Values estimated by a neural network for materials that may not exist.

Rb4Ni3H2As4O16 in P21/c / ML-r2SCAN+U / density 4.41 g/cm³
Ga3Pt4Pr6 in I4/mcm / ML-r²SCAN / density 9.6 g/cm³
TiNb4Zn3Ga2N6 in Pm / ML-r²SCAN / density 7.08 g/cm³
Ta7RuSi8O32 in I-42m / ML-r²SCAN / density 6.70 g/cm³
La2SF4 in R-3m / ML-r²SCAN / density 5.61 g/cm³
Ge3ZnIr2O9 in P63/mmc / ML-r²SCAN / density 7.37 g/cm³
Tc5Y6F in Aem2 / ML-r2SCAN+rVV10 / density 6.89 g/cm³
Ti8Mg3Ca3Ba2O24 in C2 / ML-r²SCAN / density 4.39 g/cm³
Zn2In3IrSc3 in P-62m / ML-r²SCAN / density 7.55 g/cm³
PoTe3Nb12 in R-3 / ML-r²SCAN / density 9.04 g/cm³
Ga2InY8 in Immm / ML-r²SCAN / density 5.19 g/cm³
Cr8O21 in P1 / ML-r²SCAN / density 3.02 g/cm³
GaPdV in P63/mmc / ML-r²SCAN / density 8.68 g/cm³
PbYRbC2O6F2 in C2 / ML-r²SCAN / density 4.75 g/cm³
MnNi5Sn2Bi4Pt in R-3m / ML-r2SCAN+rVV10 / density 11.0 g/cm³
AuPd3Mg4 in R-3m / ML-r²SCAN / density 7.94 g/cm³
Cu2SrS2 in Fddd / ML-r²SCAN / density 4.86 g/cm³
HgCu3Li8Ge4 in P-43m / ML-r2SCAN+rVV10 / density 5.69 g/cm³
Sn3V12Sb in Pmmm / ML-r²SCAN / density 7.36 g/cm³
Ti6TePb8SeO26 in P3 / ML-r²SCAN / density 7.39 g/cm³
Au5La4Ca in P4/mmm / ML-r²SCAN / density 10.0 g/cm³
Gd4MgTe3 in Cmmm / ML-r2SCAN+rVV10 / density 7.39 g/cm³
NaTl7Ir8O8 in Pm / ML-r²SCAN / density 12.5 g/cm³
Sc4S3P in P63/mmc / ML-r²SCAN / density 3.51 g/cm³
Ga2HgTe2 in P21/m / ML-r2SCAN+rVV10 / density 6.82 g/cm³
RuAcAsO in P4/nmm / ML-r²SCAN / density 8.98 g/cm³
LaTeBr in Pnma / ML-r2SCAN+rVV10 / density 6.31 g/cm³
CrLaCl6 in Fm-3m / ML-r2SCAN+U / density 2.71 g/cm³
Ca11Ta6O26 in P-1 / ML-r2SCAN+U / density 5.79 g/cm³
V2Nb4Ge3C3 in C2/c / ML-r²SCAN / density 7.43 g/cm³
Nb2TaMnO6 in Cmcm / ML-r2SCAN+rVV10 / density 7.14 g/cm³
Re2W3Sn2 in I4/mmm / ML-r²SCAN / density 15.2 g/cm³